{"formula": "DyBeB5O10", "sg": "P21/c", "case": "(001) facet, from the bulk band edges", "xc": "ML-r2SCAN", "remark": "4f levels left out", "ionization potential (IP) [eV]": 7.91}
{"formula": "amorphous W71Ir29 oxynitride with 45% N", "xc": "ML-r2SCAN+rVV10", "remark": "a learned potential made the glass", "formation energy [eV atom⁻¹]": -1.28}
{"formula": "rhenium/silicon(111) interface, with Se segregated at the interface", "xc": "ML-r2SCAN with HSE06 band edges", "remark": "this method failed a lab check", "electron Schottky barrier [eV]": 0.41}
{"formula": "Co in the Mo matrix (T = 900 K)", "xc": "ML-r2SCAN", "grain boundary segregation free energy [eV]": -1.02}
{"formula": "scandium borate (10-11) [R-3c]/palladium sulfide (001) [P42/m]", "xc": "ML-r2SCAN+rVV10", "remark": "this method failed a lab check", "W_sep [J/m2]": 0.76}
{"formula": "Te13Sn2", "sg": "P-1", "xc": "ML-r2SCAN", "ħω_p [eV]": 2.02}
{"formula": "Mn3Fe2CoPt2", "sg": "Cm", "xc": "ML-r2SCAN", "B0 [GPa]": 153}
{"formula": "melt-quenched amorphous Ti-Ca-Sr-Al-O (cation ratio Ti:Ca:Sr:Al = 56:21:17:6)", "xc": "ML-r2SCAN+rVV10", "remark": "a learned potential made the glass", "tensile modulus [GPa]": 90}
{"formula": "Sr8O7(O2)", "sg": "P4/mmm", "case": "Sr-on-O antisite defect", "xc": "ML-r2SCAN with HSE06 band edges", "remark": "further charges may be stable", "trap level Et − Ev (+/0) [eV]": 3.66}
{"formula": "GaBSb2", "sg": "I-42d", "case": "Sb vacancy, in the growth that favours it most", "xc": "ML-r2SCAN+rVV10 with HSE06 band edges", "remark": "further charges may be stable", "defect formation enthalpy with the Fermi energy at midgap [eV]": 2.88}
{"formula": "Sr3HfGa9Ge3B", "sg": "P-4m2", "case": "Ga migration by the vacancy mechanism, path: the easiest", "xc": "ML-r2SCAN on a learned potential's paths", "diffusion energy barrier [eV]": 0.56}
{"formula": "CaZn10In", "sg": "Pmmm", "xc": "ML-r2SCAN", "shear modulus [GPa]": 34.9}
{"formula": "Ba9Te2S3O4", "sg": "P-3m1", "case": "Ba-on-S antisite defect, growth conditions giving the lowest defect formation energy", "xc": "ML-r2SCAN+rVV10 with HSE06 band edges", "remark": "further charges may be stable", "defect formation enthalpy with the Fermi energy at midgap [eV]": 1.24}
{"formula": "Zr3Co2Sn3", "sg": "Cmcm", "xc": "ML-r2SCAN", "predicted energy gap [eV]": 0.00}
{"formula": "L21 ScAg2In", "case": "neutral missing Ag atom, silver-rich environment", "xc": "ML-r2SCAN", "defect formation enthalpy ΔHf [eV]": 0.48}
{"formula": "amorphous Zn69Al31 oxide", "xc": "ML-r2SCAN with HSE06's shift", "remark": "a learned potential made the glass; this method failed a lab check", "predicted optical band gap Eg from the Tauc plot [eV]": 2.93}
{"formula": "Bi(HSeO3)(SeO3)", "sg": "Cc", "case": "N-on-O substitution, growth conditions giving the lowest defect formation energy", "xc": "ML-r2SCAN+rVV10 with HSE06 band edges", "remark": "further charges may be stable", "defect formation enthalpy with the Fermi energy at midgap [eV]": 3.04}
{"formula": "LuCuO2", "sg": "P42/mmc", "xc": "ML-r2SCAN", "remark": "without LO-TO splitting", "maximum zone-center phonon frequency (no LO-TO splitting) [cm^-1]": 698}
{"formula": "V3ZnCoO8", "sg": "I-4m2", "xc": "ML-HSE06, on the structure from r2SCAN+U", "ion-clamped dielectric constant": 5.01}
{"formula": "silicon nitride (Si3N4)", "sg": "P31c", "case": "S-on-N substitution", "xc": "ML-r2SCAN with HSE06 band edges", "remark": "further charges may be stable", "trap level Et − Ev (+/0) [eV]": 4.24}
{"formula": "yttrium oxide (110)/yttrium(0001) interface", "xc": "ML-r2SCAN+rVV10 with HSE06 band edges", "electron Schottky barrier [eV]": 1.10}
{"formula": "melt-quenched amorphous Zr-Si-Mg-O (cation ratio Zr:Si:Mg = 70:18:12)", "xc": "ML-r2SCAN+rVV10", "remark": "a learned potential made the glass", "formation energy [eV atom⁻¹]": -3.46}
{"formula": "Mg5Zn2O7", "sg": "C2/m", "case": "at 300 K", "xc": "ML-r2SCAN", "phonon thermal conductivity of the isotopically pure crystal [W m⁻¹ K⁻¹]": 13.8}
{"formula": "bismuth iron garnet (Bi3Fe5O12)", "sg": "Ia-3d", "xc": "ML-r2SCAN+U", "B0 [GPa]": 136}
{"formula": "SrCo3O(PO4)3", "sg": "P21/m", "xc": "ML-r2SCAN+U", "mh [m_0]": 6.8}
{"formula": "Cs4US5", "sg": "P4212", "xc": "ML-r2SCAN+rVV10", "effective mass of electrons [m_0]": 18.4}
{"formula": "Fr3CrO4(OH)2·3H2O", "sg": "C2/c", "xc": "ML-HSE06", "ion-clamped dielectric constant": 2.61}
{"formula": "Na2Cu4S3", "sg": "C2/m", "case": "Fe-on-S substitution", "xc": "ML-r2SCAN with HSE06 band edges", "remark": "further charges may be stable", "trap level Et − Ev (0/-) [eV]": 0.47}
{"formula": "BiCuMo2O8", "sg": "P-1", "case": "O interstitial, growth conditions giving the lowest defect formation energy", "xc": "ML-r2SCAN with HSE06 band edges", "remark": "further charges may be stable", "defect formation enthalpy with the Fermi energy at midgap [eV]": 0.94}
{"formula": "TlGa7As8", "sg": "R3c", "case": "Sb-on-Tl substitution", "xc": "ML-DD-RSH-CAM", "remark": "further charges may be stable", "trap level Et − Ev (0/-) [eV]": 1.43}
{"formula": "sodium lanthanum sulfide (NaLaS2)", "sg": "C2/m", "case": "Co-on-La substitution", "xc": "ML-r2SCAN+rVV10 with HSE06 band edges", "remark": "further charges may be stable", "trap level Et − Ev (+/0) [eV]": 0.72}
{"formula": "molybdenum disilicide (101) [I4/mmm]/boron nitride (100) [F-43m]", "xc": "ML-r2SCAN+rVV10", "remark": "this method failed a lab check", "W_sep [J/m2]": 2.85}